Estimates for ideal, clean interfaces

formula  method  remark  result
Ta(110) on ZrO2(111) (baddeleyite structure)  surrogate r2SCAN+rVV10  this method failed a lab check: a work of adhesion's change between two substrates  interfacial cleavage energy 2.31 J/m2
orthorhombic Zr$_{2}$Se (110) grown on cubic Nb (110)  surrogate r2SCAN+rVV10  -  work of separation (WoS) 2.99 J/m2
cubic Ba$_{3}$SnO (110) grown on cubic ZrRh$_{3}$ (100)  surrogate r2SCAN+rVV10  -  work of separation (WoS) 2 J/m2
orthorhombic Ni$_{2}$Si (100) grown on orthorhombic Bi$_{2}$O$_{2}$S (021)  surrogate r2SCAN+rVV10  this method failed a lab check: work of separation  work of separation (WoS) 1.49 J/m2
orthorhombic IrGe (101) grown on rhombohedral HgIn (01-12)  surrogate r2SCAN+rVV10  -  work of separation (WoS) 1.82 J/m2
trigonal PtSe$_{2}$ (0001) grown on cubic VIr$_{3}$ (110)  surrogate r2SCAN+rVV10  -  work of separation (WoS) 1.99 J/m2
cubic Ac (111) grown on cubic VN (100)  surrogate r2SCAN+rVV10  -  work of separation (WoS) 1.87 J/m2
Fm-3m Co(111) on P63/mmc Zr(0001)  surrogate r2SCAN+rVV10  -  work of separation (WoS) 4.45 J/m2
orthorhombic Li$_{2}$PdO$_{2}$ (011) grown on orthorhombic SrCaGe (100)  surrogate r2SCAN+rVV10  -  work of separation (WoS) 1.09 J/m2
monoclinic Cu$_{6}$Sn$_{5}$ (110) grown on rhombohedral CaCN$_{2}$ (11-20)  surrogate r2SCAN+rVV10  this method failed a lab check: work of separation  work of separation (WoS) 0.79 J/m2
orthorhombic LaRh (111) grown on cubic Ni (100)  surrogate r2SCAN+rVV10  -  work of separation (WoS) 3.25 J/m2
tetragonal MnPd (101) grown on cubic TaN (100)  surrogate r2SCAN+rVV10  -  work of separation (WoS) 2.39 J/m2
tetragonal In (001) grown on tetragonal Ca$_{4}$As$_{2}$O (001)  surrogate r2SCAN+rVV10  this method failed a lab check: work of separation  work of separation (WoS) 0.82 J/m2
cubic HfW$_{2}$ (110) grown on cubic Ni (100)  surrogate r2SCAN+rVV10  -  work of separation (WoS) 4.98 J/m2
hexagonal CuAlO$_{2}$ (11-20) grown on cubic K$_{2}$Te (111)  surrogate r2SCAN+rVV10  -  work of separation (WoS) 0.55 J/m2
tetragonal V$_{3}$B$_{2}$ (201) grown on cubic Pd$_{3}$Sn (100)  surrogate r2SCAN+rVV10  -  work of separation (WoS) 4.27 J/m2